Estimated by a model fitted to DFT

Within ML-predicted r2SCAN+rVV10, BeF$_{2}$ (10$\bar{1}$0) covered by Fe$_{2}$B (101) (remark: this method failed a lab check: work of separation) is found to have a work of separation of 0.67 J/m². K$_{2}$S (110) covered by cubic ZnS (110) was studied in ML-predicted r2SCAN+rVV10, where its work of separation equals 0.7 J/m². Within ML-predicted r2SCAN+rVV10, R-3m Y2C(0001) on P6/mmm YB2(10-11) is found to have a work of separation of 2.2 J/m². Within ML-predicted r2SCAN+rVV10, P63mc MoN(11-20) on Pm-3m RbAu(110) (remark: this method failed a lab check: work of separation) is found to have a work of separation of 1.3 J/m². SrMg$_{2}$N$_{2}$ (0001) covered by CaPtO$_{3}$ (010) was studied in ML-predicted r2SCAN+rVV10, where its work of separation equals 1.5 J/m².